Predictions of a model fitted to DFT for real and hypothetical materials (not first-principles results).

Formula & Space group & Case & Method & Result \\
\hline
Sr2CrFeO5 & Ima2 & at 300 K & ML-r²SCAN+U & median speed of heat-carrying phonons 3.3 km s⁻¹ \\
monoclinic Pt2AgGe8 & C2/m & - & ML-r²SCAN & minimum principal-axis bare plasma energy ħω_p,min 2.8 eV \\
cubic TmV3B & Pm-3m & - & ML-r²SCAN & elastic stiffness C11 232 GPa \\
C15H11BrO2 & P-1 & - & ML-r²SCAN+rVV10 shifted to the HSE06 gap & energy at which direct absorption first reaches 1 per micrometre 3.7 eV \\
triclinic Ca3V2O8 (calcium orthovanadate) & P-1 & (111)-oriented surface & ML-r²SCAN & directionally averaged tensile surface stress 0.7 N/m \\
trigonal BaSr2Sb2 & P-3m1 & - & ML-r²SCAN+rVV10 and r²SCAN & Froehlich coupling parameter of the electron polaron 1.6 \\
orthorhombic BaCo2O4 & Pmmn & - & ML-r²SCAN+U & elastic stiffness C33 305 GPa \\
tetragonal Cu2CaSbSe4 & I-42m & - & ML-r²SCAN & interband imaginary permittivity ε″ at 0.5 eV 7 \\